# Predictions of a model fitted to DFT for real and hypothetical materials (not first-principles results)

With ML-r²SCAN, we obtain for Ti4ZnSnC2 [P-6m2, hexagonal] a square root of the mean-square Fermi velocity of 4.15 ×10⁵ m/s.
With ML-r²SCAN, we obtain for ScCdSi [Pnma, orthorhombic] a square root of the mean-square Fermi velocity of 3.65 ×10⁵ m/s.
Calculations on Ru5PdAl6 [Immm, orthorhombic] with ML-r²SCAN yield a square root of the mean-square Fermi velocity of 4.84 ×10⁵ m/s.
With ML-r²SCAN, we obtain for MgNi2As2 [I4/mmm, tetragonal] a square root of the mean-square Fermi velocity of 5.98 ×10⁵ m/s.
Calculations on BaMnFeP2 [I-4m2] with ML-r²SCAN yield a square root of the mean-square Fermi velocity of 2.26 ×10⁵ m/s.
Calculations on Ga2FeGe2Ru [I4/mmm, tetragonal] with ML-r²SCAN yield a square root of the mean-square Fermi velocity of 3.67 ×10⁵ m/s.
With ML-r²SCAN, we obtain for Zr2Zn17 [P63/mmc, hexagonal] a square root of the mean-square Fermi velocity of 5.96 ×10⁵ m/s.
Calculations on YbAl [Pm-3m, cubic] with ML-r²SCAN yield a square root of the mean-square Fermi velocity of 4.39 ×10⁵ m/s.
Calculations on PNi4Zn8 [I4/mmm, tetragonal] with ML-r²SCAN yield a square root of the mean-square Fermi velocity of 5.56 ×10⁵ m/s.
With ML-r²SCAN, we obtain for La4RuSn8 [Pmm2, orthorhombic] a square root of the mean-square Fermi velocity of 4.03 ×10⁵ m/s.
Calculations on Os3GaB4 [Pmmm] with ML-r²SCAN yield a square root of the mean-square Fermi velocity of 5.54 ×10⁵ m/s.
With ML-r²SCAN, we obtain for Na2Mn2VSe6 [C2/m, monoclinic] a square root of the mean-square Fermi velocity of 2.01 ×10⁵ m/s.
With ML-r²SCAN, we obtain for PdMg3Co [P21/m, monoclinic] a square root of the mean-square Fermi velocity of 5.15 ×10⁵ m/s.
With ML-r²SCAN, we obtain for MgAu6Al5 [Cmmm, orthorhombic] a square root of the mean-square Fermi velocity of 12.0 ×10⁵ m/s.
Calculations on Zr2Rh5GaB2 [P4/mbm, tetragonal] with ML-r²SCAN yield a square root of the mean-square Fermi velocity of 4.54 ×10⁵ m/s.
With ML-r²SCAN, we obtain for CaOTi4Ge4 [P4/mmm, tetragonal] a square root of the mean-square Fermi velocity of 2.67 ×10⁵ m/s.